Estimates only: a machine-learned model predicted what each named method would give, and no value below is a calculation or measurement. Some random noise has been added.

With exchange and correlation described by ML-r2SCAN, the relaxed separation work for a layer of Co(0001) on a substrate of PdCoO2(01-12) (delafossite structure) with C at 0.23 monolayer coverage sandwiched between them (remark: not checked against measurements) is about 2.1 J/m².
Method: ML-r2SCAN; property: relaxed work of separation; structure: the Sn(100)/CoSi(110) (FeSi structure) boundary decorated with an amount of O equivalent to 1.38 ML (remark: not checked against measurements); value: 1.3 J/m².
Result for Pb(001) on lithium niobate-type LiNbO3(11-20) with an amount of H equivalent to 1.14 ML where the two meet (remark: not checked against measurements), ML-r2SCAN level, relaxed work of separation (cost per unit area of detaching the film, with the impurity on the more favourable face): 0.02 J/m2.
In this work, the impurity-modified work of separation for Al(001) on orthorhombic perovskite-type LaScO3(100) with N at an areal density of 7.7 nm^-2 between them (remark: this method failed a lab check: a work of adhesion's change between two substrates) at the ML-r2SCAN+rVV10 level is 2.2 J/m².
With ML-r2SCAN+rVV10, the relaxed adhesion energy (work per area to split the interface, minimized over which surface keeps the impurity) for Pb(111) on Al-ended Ti2AlC(0001) (211 MAX structure) with a sheet density of 4.1e14 Si atoms per cm² between them (remark: this method has passed no lab check, and failed one on pairs that react) is 1.1 J/m2.
In the ML-r2SCAN+rVV10 description of the interface between Sr(001) and Ti-ended TiB2(0001) (aluminium diboride structure) containing N impurities at 6.3e14 cm⁻² (remark: this method has passed no lab check, and failed one on pairs that react), the relaxed separation work is 1.7 J/m2.
Evaluating the film-substrate work of separation (including relaxation, with the impurity remaining on the surface where it is more stable) for Ag(111) on W5Si3-type Mo5Si3(101) with 13.5 atoms/nm² of N trapped beneath the film (remark: not checked against measurements) with ML-r2SCAN gives 0.2 J/m2.
For a film of Mo(110) on NaCl(110) (rock salt structure) with 4.6e14 atoms/cm² of B at the interface (remark: not checked against measurements), the relaxed work of separation (cost per unit area of detaching the film, with the impurity on the more favourable face) at the ML-r2SCAN level of theory is 0.24 J/m².
The ML-r2SCAN prediction for the relaxed separation work of the Sn(100)/Ga-ended Ti2GaC(0001) (211 MAX structure) boundary decorated with F at an areal density of 14.4 nm^-2 (remark: not checked against measurements) is about 0.6 J/m².
Q: What is the ML-r2SCAN+rVV10 work of separation after relaxation for Pd(111) on orthorhombic perovskite-type SrSnO3(001) with 5.4e14 S atoms per square centimetre trapped beneath the film (remark: this method failed a lab check: a work of adhesion's change between two substrates)? A: 0.5 J/m².
